Estimated by a model fitted to DFT

{"compound": "PdTe(10-10) [P63/mmc]/AlGaAs2(001) [P-4m2] [zincblende (100)]", "method": "estimated r2SCAN+rVV10", "remark": "this method failed a lab check: work of separation", "work per unit area to separate the interface into two free surfaces [J/m^2]": 0.75}
{"compound": "Pm-3m CoGa(110) on Fm-3m RbCl(100)", "method": "estimated r2SCAN+rVV10", "remark": "this method failed a lab check: work of separation", "work per unit area to separate the interface into two free surfaces [J/m^2]": 0.3}
{"compound": "I-42d AgAlSe2(101) on I-42d AgInS2(101)", "method": "estimated r2SCAN+rVV10", "work per unit area to separate the interface into two free surfaces [J/m^2]": 0.87}
{"compound": "W(100) [Im-3m]/GdInO3(10-10) [P63cm]", "method": "estimated r2SCAN+rVV10", "remark": "this method failed a lab check: work of separation", "work per unit area to separate the interface into two free surfaces [J/m^2]": 3.1}
{"compound": "TiSe(10-10) [P63/mmc]/AlB2(10-12) [P6/mmm]", "method": "estimated r2SCAN+rVV10", "work per unit area to separate the interface into two free surfaces [J/m^2]": 1.52}
{"compound": "P-3m1 HfSe2(0001) on C2/c MgGeO3(11-1)", "method": "estimated r2SCAN+rVV10", "work per unit area to separate the interface into two free surfaces [J/m^2]": 0.33}
{"compound": "P6/mmm MgB2(0001) on Fd-3m PrMg2(111)", "method": "estimated r2SCAN+rVV10", "work per unit area to separate the interface into two free surfaces [J/m^2]": 4.07}
{"compound": "Fm-3m Pb(100) on Cmcm AgCuS(010)", "method": "estimated r2SCAN+rVV10", "remark": "this method failed a lab check: work of separation", "work per unit area to separate the interface into two free surfaces [J/m^2]": 0.6}